ML estimates for real and hypothetical materials (not simulated directly)

ML-r2SCAN+rVV10 run on interface between Pb (111) and RuO2 (110) (remark: this method failed a lab check) finished: work of separation = 1.51 J/m^2
ML-r²SCAN run on body-centered cubic Nb, dilute limit of Ca doping finished: enthalpy of solution from the pure element = 2.32 eV
ML-r2SCAN+rVV10 run on Sb-Se-Ge glass (32 at.% Se and 30 at.% Ge, balance Sb) (remark: a learned potential made the glass) finished: density ρ = 5.37 g/cm3
ML-r²SCAN run on (101) monoclinic Y2Co4Cu11Si2 surface (space group #4) finished: vacuum work function = 4.12 eV